About these data: all values are estimated by a machine-learned model of the named method and are neither calculated nor measured. Some random noise has been added.

Next is the Au(001)/rock salt-type VC(001) boundary decorated with Mn at a coverage of 0.91 ML (remark: not checked against measurements), where ML-estimated r2SCAN puts the work of separation (relaxed separated slabs minus the joined interface, per unit area, with the impurity on its preferred side) at about 2.9 J/m2.
Next is the O interstitial adjacent to one Pt atom in an interstitial position in SiGe (F-43m), where ML-estimated HSE06 puts the defect binding energy (pair and separate parts all uncharged, positive means bound) at about 0.9 eV.
Within the ML-estimated HSE06 approximation, the defect-defect binding energy for a vacancy left by a missing S atom and Ru on the Mo sublattice in adjacent positions in the monolayer MoS2 lattice (remark: all defects neutral) takes the value 2.21 eV.
For the defect-pair binding energy for the Zr_Ge substitutional defect paired with the Na interstitial at nearest-neighbour distance in SiGe, ordered as zinc blende (the real alloy is random) (remark: all defects neutral), the ML-estimated HSE06 value is 1.3 eV.
For interstitial C held at the vacancy-centred Zn3V cluster in Si, the attachment energy (one extra neutral interstitial joining a neutral cluster, positive if bound) at the ML-estimated HSE06 level of theory is 2.9 eV.
With the ML-estimated HSE06 functional, the pair binding energy (energy of the isolated neutral defects minus that of the neutral pair) for the Br_O substitutional defect in the first coordination shell of the Bi_Ge substitutional defect in rutile GeO2 works out to about -0.2 eV.
The segregation energy per atom (most stable interface position minus a position inside the semiconductor) obtained with ML-estimated r2SCAN for As on the Si sublattice at the interface between amorphous Ta0.7La0.3O2.2 and Si(001) (remark: an idealized interface; a learned potential made the glass) is about -0.65 eV.
The predicted segregation energy (negative when the best interface site is more stable than a site inside the semiconductor) for YB12 on SiGe(110) with substitutional Mg on the Si site at the interface (remark: an idealized interface), using ML-estimated r2SCAN, is about -0.5 eV.
